| Crystal | Space group | Theory | Valence spin splitting coefficient α [eV Å] |
|---|---|---|---|
| Na2MgS2 | P21/c | ML-r2SCAN with spin–orbit coupling | 0.0000 |